Surrogate-model predictions

[ML-predicted r2SCAN] Si3N4 [P63/m], Te on the N site paired with a N vacancy in the +2 charge state, β-phase: migration barrier = 4.97 eV
[ML-HSE06] wurtzite GaN [P63mc], C on N's site next to interstitial O (remark: shallow levels aren't counted): transition level above valence band (+1/0) = 1.05 eV